Formula, Space group, Functional, Intrinsic resistivity at 300 K [μΩ·cm]
Al5B6, Cmmm, ML-r2SCAN, 7.6
TiNi9TeAs3, #71, ML-r2SCAN, 52